# Predictions of a model fitted to DFT for real and hypothetical materials (not calculations)

Compound	Symmetry	Functional	Estimated band gap [eV]
Pd3TeSe3	R3m	ML-hybrid DFT (HSE06)	0.00
LaYO2Te	Cmcm	ML-DD-r2SCANH with spin-orbit coupling	2.74
Rb10Li5Nb5Te12S8	P21	ML-hybrid DFT (HSE06)	1.84
Cs2CrO4	C2/m	ML-hybrid DFT (HSE06)	4.67
TeS	Pm-3m	ML-hybrid DFT (HSE06)	0.00
EuGd2Se4	I-42d	ML-hybrid DFT (HSE06)	1.79
Ca2Zr2N2S3	C2/m	ML-hybrid DFT (HSE06)	2.40
Li3Sc3Se4O2	P-3m1	ML-hybrid DFT (HSE06)	2.10
BaLa2MnO5	I4/mcm	ML-hybrid DFT (HSE06)	3.51
KBiTiO4	Pmc21	ML-hybrid DFT (HSE06)	3.78
Na6BeSn3Se10	Cc	ML-hybrid DFT (HSE06)	2.54
Cs3RbB4O8	P-1	ML-GW (G0W0 from r2SCAN)	7.04
In2SiSe	I-42d	ML-DD-RSH-CAM with spin-orbit coupling	1.04
Mg3GeN3	R-3	ML-hybrid DFT (HSE06)	2.21
Na3ScAs2	Ibam	ML-DD-r2SCANH with spin-orbit coupling	2.17
K2Ac3Y3Se3O10	P-1	ML-DD-r2SCANH with spin-orbit coupling	3.40
KScI4	Cmmm	ML-HSEsol	2.75
Fr2NaAlSn2As2P2	P21/c	ML-hybrid DFT (HSE06)	1.60
Ti4Co9Al3	I4/mmm	ML-hybrid DFT (HSE06)	0.00
AgCd2AlSe4	Pmn21	ML-hybrid DFT (HSE06)	1.94
Eu(OH)Br	P63mc	ML-hybrid DFT (HSE06)	2.52
Tl2FePS4	Fddd	ML-DD-r2SCANH with spin-orbit coupling	1.98
Ca3Zn2O5	R3m	ML-hybrid DFT (HSE06)	3.11
Ge7SiF32	I-43m	ML-hybrid DFT (HSE06)	7.91
La3CuO	Pnma	ML-hybrid DFT (HSE06)	0.00
rock-salt cadmium selenide	-	ML-hybrid DFT (HSE06)	0.29
CaMn2Ir3(PO4)6	P1	ML-hybrid DFT (HSE06)	0.59
PbBO(PO4)	Cm	ML-hybrid DFT (HSE06)	5.49
Mn2ReF8	P-1	ML-hybrid DFT (HSE06)	3.30
AgAs15	P-1	ML-hybrid DFT (HSE06)	1.04
CdInAlO4	I-4	ML-hybrid DFT (HSE06)	3.24
Ca2ZrMoO6	P21/c	ML-hybrid DFT (HSE06)	1.51